film of rhombohedral RbIO3 (11-20) on hexagonal WSe2 (0001) by ML-r2SCAN+rVV10 (remark: this method failed a lab check) → work of separation 0.25 J/m²
film of cubic BaS (100) on InSe (0001) [P-6m2] by ML-r2SCAN+rVV10 (remark: this method failed a lab check) → work of separation 0.29 J/m²
film of hexagonal WN (10-10) on 4H-CdBr2 (0001) [4H polytype] by ML-r2SCAN+rVV10 (remark: this method failed a lab check) → work of separation 0.29 J/m²
film of body-centered tetragonal In (101) on orthorhombic CsS (011) by ML-r2SCAN+rVV10 (remark: this method failed a lab check) → work of separation 0.33 J/m²
film of cubic ScS (100) on β-W (110) by ML-r2SCAN+rVV10 (remark: this method failed a lab check) → work of separation 2.59 J/m²
P-3m1 BaMg2Sb2(10-11) on Fd-3m Mg2GeO4(111) by ML-r2SCAN+rVV10 (remark: this method failed a lab check) → work of separation 1.92 J/m²
film of tetragonal W5Si3 (101) on hexagonal Be (0001) by ML-r2SCAN+rVV10 (remark: this method failed a lab check) → work of separation 3.49 J/m²
film of wurtzite-stannite Cu2ZnSiS4 (010) on monoclinic MgV2O6 (10-1) by ML-r2SCAN+rVV10 (remark: this method failed a lab check) → work of separation 0.42 J/m²
film of pyrite-type PdSb2 (100) on orthorhombic AgCu2PS4 (010) by ML-r2SCAN+rVV10 (remark: this method failed a lab check) → work of separation 0.44 J/m²
film of cubic NbN (100) on tetragonal ThOSe (001) by ML-r2SCAN+rVV10 (remark: this method failed a lab check) → work of separation 0.91 J/m²
film of cation-ordered rock-salt Li3NbO4 (100) on orthorhombic TlF (100) by ML-r2SCAN+rVV10 (remark: this method failed a lab check) → work of separation 0.37 J/m²
film of cubic LiBr (100) on monoclinic Zn2V2O7 (110), lattice match 2 by ML-r2SCAN+rVV10 (remark: this method failed a lab check) → work of separation 0.49 J/m²
P21/c MoO2(10-1) on R-3m NaN3(01-12) by ML-r2SCAN+rVV10 (remark: this method failed a lab check) → work of separation 0.62 J/m²
film of face-centered cubic Ag (110) on bcc Cr (111) by ML-r2SCAN+rVV10 (remark: this method failed a lab check) → work of separation 2.68 J/m²
film of hexagonal WS2 (0001) on orthorhombic BaAu2P4 (111) by ML-r2SCAN+rVV10 (remark: this method failed a lab check) → work of separation 0.39 J/m²
Fm-3m Ba2MgWO6(110) on Pnma GeSe(001) by ML-r2SCAN+rVV10 (remark: this method failed a lab check) → work of separation 0.59 J/m²